Surrogate-model predictions

| Crystal | Space group | Case | Method | Result |
|---|---|---|---|---|
| o-HfO<sub>2</sub> | #29 | complex formed by a Na dopant on a Hf site and interstitial N (Na<sub>Hf</sub>–N<sub>i</sub>) | ML-HSE | E<sub>bind</sub> for Na<sub>Hf</sub> (q = -3) + N<sub>i</sub> (q = +2) ⇌ (Na<sub>Hf</sub>-N<sub>i</sub>) (q = -1) (positive means attraction) 2.13 eV |
| zinc-blende SiGe | - | complex formed by a P dopant on a Ge site and interstitial Na (P<sub>Ge</sub>–Na<sub>i</sub>), atomically ordered alloy | estimated HSE | E<sub>bind</sub> for P<sub>Ge</sub> (q = +1) + Na<sub>i</sub> (q = +1) + 2 e⁻ ⇌ (P<sub>Ge</sub>-Na<sub>i</sub>) (q = 0) (positive means attraction) 0.24 eV |
| cubic diamond (C) | - | complex formed by interstitial F and interstitial H (F<sub>i</sub>–H<sub>i</sub>) | ML-estimated HSE | E<sub>bind</sub> for p-type limit, E<sub>F</sub> = E<sub>v</sub> (positive means attraction) 2.63 eV |
| baddeleyite (ZrO<sub>2</sub>) | - | complex formed by a Mg dopant on a Zr site and a Sn dopant on a Zr site (Mg<sub>Zr</sub>–Sn<sub>Zr</sub>) | surrogate HSE | E<sub>bind</sub> for Fermi level at the host's own trapped hole's level (positive means attraction) 0.12 eV |
| InGaZnO<sub>4</sub> | #10 | complex formed by a Lu dopant on an In site and a P dopant on an In site (Lu<sub>In</sub>–P<sub>In</sub>), atomically ordered alloy | estimated HSE | E<sub>bind</sub> for p-type limit, E<sub>F</sub> = E<sub>v</sub> (positive means attraction) 0.21 eV |
| Ge-I | - | complex formed by a N substitutional and a Ge self-interstitial (N<sub>Ge</sub>–Ge<sub>i</sub>) | ML-estimated HSE | E<sub>bind</sub> for N<sub>Ge</sub> (q = -1) + Ge<sub>i</sub> (q = 0) ⇌ (N<sub>Ge</sub>-Ge<sub>i</sub>) (q = -1) (positive means attraction) 2.46 eV |
| zinc-blende GaP | #216 | complex formed by an As dopant on a Ga site and a P self-interstitial (As<sub>Ga</sub>–P<sub>i</sub>) | ML-estimated HSE | E<sub>bind</sub> for As<sub>Ga</sub> (q = +1) + P<sub>i</sub> (q = 0) ⇌ (As<sub>Ga</sub>-P<sub>i</sub>) (q = +1) (positive means attraction) 1.43 eV |
| wurtzite AlN | P63mc | Mn on Al's site next to Sc on Al's site | surrogate HSE | E<sub>bind</sub> for Mn<sub>Al</sub> (q = 0) + Sc<sub>Al</sub> (q = 0) ⇌ (Mn<sub>Al</sub>-Sc<sub>Al</sub>) (q = 0) (positive means attraction) 0.12 eV |